ML-r2SCAN+rVV10 predicts that BiGaTe [Pnma, orthorhombic] (at 300 K) has an isotopically pure lattice thermal conductivity of 4 W/(m·K).